Crystal & Symmetry & Case & Functional & Remark & Result \\
\hline
CdMgBa$_{2}$I$_{8}$ & R-3m & - & ML-r2SCAN+rVV10 & - & formation energy -1.47 eV/atom \\
Zr$_{3}$Si$_{2}$/GaN(000-1) interface & - & - & ML-r²SCAN & - & interface energy 0.02 J/m² \\
Al$_{4}$C$_{3}$(0001) [R-3m]/Ag(100) [Fm-3m] stack & - & - & ML-r2SCAN+rVV10 & this method failed a lab check & work of separation 1.16 J/m² \\
Sc$_{5}$Si$_{3}$/CdS(0001) interface & - & - & ML-r²SCAN & - & interface energy -1.67 J/m² \\
amorphous Zn58Si23W19 oxide & - & - & ML-r²SCAN & a learned potential made the glass & static dielectric constant 10.0 \\
Hf$_{2}$La$_{2}$O$_{7}$ & Fd-3m & Co substitutional on Hf (Co$_{Hf}$) & ML-r2SCAN with HSE06 band edges & further charges may be stable & transition level above valence band (+1/0) 1.35 eV \\
Al$_{4}$NbZr & F-43m & (210)-oriented surface & an ML model of the study of adsorption in HSE06 (starting from r2SCAN's structures) & - & adsorption energy of H by HSE06 -0.81 eV \\
MgCN$_{2}$(01-12) [R-3m]/TiS$_{3}$(001) [P2$_{1}$/m] stack & - & - & ML-r2SCAN+rVV10 & this method failed a lab check & work of separation 0.30 J/m² \\
BaCr4Ge2 & Pnma & - & ML-r²SCAN & - & shear modulus 39.5 GPa \\
AlBiK$_{2}$S$_{4}$ & C2/m & - & ML-r²SCAN & - & predicted band gap 2.43 eV \\
Tc in Ag at 600 K & - & - & ML-r²SCAN & - & free energy of segregation to grain boundaries -0.04 eV \\
AuPd$_{7}$Ge$_{2}$ & I4/mmm & (100)-oriented surface & ML-r²SCAN & - & surface energy 1.34 J/m2 \\